Surrogate-model predictions

Compound & Space group & Case & Theory & Result \\
\hline
gallium nitride & - & Hf$_{Ga}$-O$_{N}$ complex & ML-estimated HSE06 & E$_b$ (energy cost of separating the pair) for neutral pair from neutral constituents -0.25 eV \\
ferroelectric orthorhombic hafnium oxide & - & Mg$_{Hf}$-W$_{Hf}$ complex & surrogate HSE06 & E$_b$ (energy cost of separating the pair) for neutral pair from neutral constituents 5.14 eV \\
cubic diamond (carbon) & - & Cl$_{i}$-K$_{i}$ complex & ML-HSE06 & E$_b$ (energy cost of separating the pair) for neutral pair from neutral constituents 2.96 eV \\
h-boron nitride & P6$_3$/mmc, #194 & I$_{N}$-F$_{i}$ complex & surrogate HSE06 & E$_b$ (energy cost of separating the pair) for I$_{N}$ (q = +2) + F$_{i}$ (q = -1) ⇌ (I$_{N}$–F$_{i}$) (q = +1) 3.21 eV \\
α-alumina & R$\bar{3}$c, #167 & Te$_{O}$-F$_{i}$ complex & estimated HSE06 & E$_b$ (energy cost of separating the pair) for Te$_{O}$ (q = +1) + F$_{i}$ (q = 0) ⇌ (Te$_{O}$–F$_{i}$) (q = +1) 2.17 eV \\
gallium arsenide & - & C$_{As}$-Ge$_{Ga}$ complex & surrogate HSE06 & E$_b$ (energy cost of separating the pair) for neutral pair from neutral constituents 1.69 eV \\
diamond cubic Si & Fd-3m & Ag on Si's site next to Pt on Si's site & estimated HSE06 & E$_b$ (energy cost of separating the pair) for neutral pair from neutral constituents 1.54 eV \\
4H-silicon carbide & - & F$_{C}$-F$_{C}$ complex & ML-predicted HSE06 & E$_b$ (energy cost of separating the pair) for F$_{C}$ (q = -1) + F$_{C}$ (q = 0) ⇌ (F$_{C}$–F$_{C}$) (q = -1) 2.27 eV \\
ordered Hf$_{0.5}$Zr$_{0.5}$O$_2$ & Pc, #7 & Al$_{Zr}$-Si$_{Zr}$ complex, an ordered alloy & ML-predicted HSE06 & E$_b$ (energy cost of separating the pair) for Al$_{Zr}$ (q = -1) + Si$_{Zr}$ (q = -2) ⇌ (Al$_{Zr}$–Si$_{Zr}$) (q = -3) 0.26 eV \\
aluminum nitride & - & S$_{N}$-Cr$_{i}$ complex & ML-estimated HSE06 & E$_b$ (energy cost of separating the pair) for S$_{N}$ (q = 0) + Cr$_{i}$ (q = 0) ⇌ (S$_{N}$–Cr$_{i}$) (q = 0) 0.88 eV \\
2H-molybdenum disulfide & P6$_3$/mmc, #194 & Fe$_{i}$-H$_{i}$ complex & ML-HSE06 & E$_b$ (energy cost of separating the pair) for neutral pair from neutral constituents 1.32 eV \\
zinc-blende Si$_{0.5}$Ge$_{0.5}$ & F$\bar{4}$3m, #216 & B$_{Si}$-Fe$_{i}$ complex, an ordered alloy & ML-HSE06 & E$_b$ (energy cost of separating the pair) for B$_{Si}$ (q = -1) + Fe$_{i}$ (q = +1) + h⁺ ⇌ (B$_{Si}$–Fe$_{i}$) (q = +1) 0.54 eV \\
c-indium oxide & - & B$_{In}$-Mg$_{In}$ complex & ML-HSE06 & E$_b$ (energy cost of separating the pair) for neutral pair from neutral constituents 0.51 eV \\